Rough figures, taken from calculations and perturbed at random

1. tetragonal SrTiO3 (space group I4/mcm), F occupying one O site next to a single Al atom replacing Ti: approximate HSE06 (remark: sensitive to the host's soft mode; the perfect host can distort, which the reference lacks) binding energy, neutral complex from neutral partners 2.54 eV
2. monoclinic HfO2, substitutional Lu on the Hf sublattice paired with Nb replacing a Hf atom: approximate HSE06 charge-conserving binding energy for Lu_Hf(0) + Nb_Hf(+1) → Lu_Hf–Nb_Hf(+1) -0.08 eV
3. alpha-Al2O3 (space group R-3c), Si_Al substitution paired with a zirconium atom occupying an aluminum site: approximate HSE06 (remark: some electrons of Si_Al–Zr_Al(-4) may be the host's own; some electrons of Si_Al(-3) may be the host's own) pair binding energy (Si_Al(-3) + Zr_Al(-1) → Si_Al–Zr_Al(-4)) 1.74 eV
4. wurtzite AlN, Ga-on-Al substitution directly beside the V_N defect: approximate HSE06 charge-conserving binding energy for Ga_Al(0) + v_N(+1) → Ga_Al–v_N(+1) 0.44 eV